Estimates for ideal, clean interfaces

ML-estimated r²SCAN+rVV10 predicts that P-31m Ta2N(11-2-1) on Pm-3m YAg(110) has a work of separation of 2.72 J/m².
ML-estimated r²SCAN+rVV10 gives P6<sub>3</sub>/mcm Ti<sub>5</sub>Si<sub>3</sub>(10-10)/Fd-3m LaRu<sub>2</sub>(100) a work of separation of 3.99 J/m².
ML-estimated r²SCAN+rVV10 gives P-3m1 Co<sub>2</sub>AlSi<sub>2</sub>(11-20)/Pn-3m SiC<sub>2</sub>N<sub>4</sub>(110) (remark: this method failed a lab check: work of separation) a work of separation of 0.7 J/m².
ML-estimated r²SCAN+rVV10 predicts that Fm-3m Ir(111) on P42/mnm V8N(110) has a work of separation of 6.31 J/m².